Rough figures, taken from calculations and perturbed at random

Crystal	Space group	Case	Theory	Remark	Result
m-ZrO2	-	C dopant on an O site paired with an O vacancy defect (C_O–Vac_O)	approximate hybrid DFT (HSE06)	-	charge-state transition level (−/0) referenced to the VBM 4.8 eV
low quartz (SiO2)	-	C dopant on a Si site paired with interstitial K (C_Si–K_i)	approximate hybrid DFT (HSE06)	-	charge-state transition level (0/+) referenced to the VBM 5.39 eV
rutile GeO2	P4_2/mnm	As dopant on a Ge site paired with a Ge vacancy defect (As_Ge–Vac_Ge)	approximate hybrid DFT (HSE06)	As_Ge–v_Ge(+1) can rearrange into a lower defect; the host may rearrange around As_Ge–v_Ge(+1); the host may rearrange around As_Ge–v_Ge(0); As_Ge–v_Ge can rearrange into a lower defect	charge-state transition level (0/+) referenced to the VBM 0.98 eV
monoclinic HfO2	P21/c	Sn on Hf's site next to interstitial H	approximate hybrid DFT (HSE06)	-	charge-state transition level (−/+) referenced to the VBM 3.67 eV